## GaHgCuAgSe4 (space group I-4)
ML-HSEsol results
estimated band gap: 0.0 eV

## LiAl2PS2 (space group Pnnm)
ML-G0W0 with spin-orbit coupling results
estimated band gap: 4.2 eV

## U3CuO10 (space group P-1)
ML-HSE06 results
estimated band gap: 3.3 eV

## Ga2Ti2TaNbO12 (space group Cmm2)
ML-HSE06 results
estimated band gap: 3.5 eV

## Sr7AsBr12 (space group R-3m)
ML-HSE06 results
estimated band gap: 1.3 eV

## V5Cs3O13 (space group R3m)
ML-HSE06 results
estimated band gap: 2.8 eV

## Ga4AlMn7Se16 (space group Fd-3m)
ML-HSE06+D3 results
estimated band gap: 0.0 eV

## Sr2K2Se3 (space group C222)
ML-HSE06 results
estimated band gap: 3.1 eV

## InSnCa3 (space group Fmm2)
ML-HSE06 results
estimated band gap: 0.0 eV

## Na4Bi2O5 (space group Pnna)
ML-GW (G₀W₀@r2SCAN) results
estimated band gap: 4.5 eV

## Au8Ru2Ge (space group Cm)
ML-HSE06 results
estimated band gap: 0.0 eV

## C15H18N4O2 (space group P-1)
ML-HSE06 results
estimated band gap: 3.7 eV

## Cd6Th2Sb3Te5 (space group Imm2)
ML-HSE06 results
estimated band gap: 0.4 eV

## ordered Ba0.8Ca0.2TiO3 (space group Cm)
ML-PBE0 results
estimated band gap: 4.4 eV

## MgGa2O4 (magnesium gallate) (space group P-3m1)
ML-HSE06 results
estimated band gap: 3.6 eV

## Na4O6 (space group Cc)
ML-HSE06 results
estimated band gap: 2.0 eV